The following values are all machine-learning estimates of the named functional's results, rather than calculations or measurements. Some random noise has been added.

The relaxed separation energy per unit area obtained with surrogate r2SCAN+rVV10 for Pt(001) deposited over 2/3 ML of Ti on thortveitite-type Y2Si2O7(110) (remark: this method failed a lab check: a work of adhesion's change between two substrates) is 1.7 J/m².
Surrogate r2SCAN predicts the relaxed work of adhesion for the Al3Sc(111)/rhombohedral trifluoride-type AlF3(01-12) stack with Cl impurities at 4.2e14 cm⁻² between the layers (remark: not checked against measurements) to be 0.4 J/m².
For a system consisting of the As_Ge substitutional defect and the Pd-on-Si substitution side by side in SiGe (remark: all defects neutral), the surrogate HSE06 pairwise binding energy is 1.7 eV.
According to surrogate HSE06, the association energy (energy released on pairing, with all species neutral) for Ca at a site normally held by Ti directly beside Mo at an interstitial site in rutile TiO2 equals 3.99 eV.
Using surrogate r2SCAN, we find that the minimum segregation energy (interface minus semiconductor interior, at the most favourable site) for substitutional Al on the Ge site at an interface site in the amorphous Tm0.9Zn0.1O1.45/Ge(001) stack (remark: an idealized interface; a learned potential made the glass) is -4.02 eV.
Checked the surrogate r2SCAN+rVV10 relaxed separation energy per unit area for the interface between W(110) and ThO2(111) (fluorite structure) containing 12.9 atoms of O per square nanometre (remark: this method failed a lab check: a work of adhesion's change between two substrates) and got about 0.6 J/m².
